# Estimates from a network trained on simulations for materials that may not exist

We ran ML-DFT-r2SCAN on the (101) surface of CaTi3O7 in P21/m and found that its ionization potential (IP) is 6.85 eV.
When tetragonal Ti8Y2O19 in P-4m2, No. 115 is calculated with ML-DFT-r2SCAN, the hole effective mass mp* is 5.3 m₀.
We ran ML-r2SCAN+rVV10 with HSE06 band edges on Ag(111) on a Ta3N5(110) (pseudobrookite structure) substrate and found that its Schottky barrier to the conduction band is 0.31 eV.
We ran ML-r2SCAN+rVV10 on a-Sn0.32Si0.09Sb0.59 (remark: a learned potential made the glass) and found that its elastic modulus is 38.5 GPa.
When Ga vacancy diffusion in cubic Ga in Fm-3m, No. 225 (path: the easiest) is calculated with ML-r2SCAN on a learned potential's paths, the E_mig is 0.22 eV.
When Cd3Ga2I5 in P63mc is calculated with ML-HSE06+D3, the estimated VBM–CBM gap is 1.92 eV.
When rhombohedral BeSrGeO4 in R3, No. 146 is calculated with ML-DFT-r2SCAN, the estimated VBM–CBM gap is 4.60 eV.
When orthorhombic Tl4Al6Ge5O20 in Ama2, No. 40 is calculated with ML-DFT-r2SCAN, the average electron effective mass is 1.07 m₀.
We ran ML-DFT-r2SCAN on Cu5AuGe5BO18 in P1 and found that its modulus of rigidity (G) is 28.6 GPa.
When a-Ta0.64Si0.36O2.32 is calculated with ML-DFT-r2SCAN (remark: a learned potential made the glass), the energy of formation per atom is -2.92 eV atom⁻¹.
We ran ML-DFT-r2SCAN on orthorhombic NaSi2N3 in Pmn21, No. 31 and found that its hole effective mass mp* is 1.72 m₀.
When ScRe2 on top of O-terminated diamond(110) is calculated with ML-DFT-r2SCAN, the specific interface energy γi is -2.36 J/m^2.